Machine-learning estimates, not calculations

With ML-estimated r2SCAN+rVV10, we obtain for RbAgO(110)/hexagonal CdS(10-10) a work of interfacial separation of 0.5 J m-2. With ML-estimated r2SCAN+rVV10, we obtain for Sr2NI(11-20)/Rb2PtS2(011) a work of interfacial separation of 0.3 J m-2.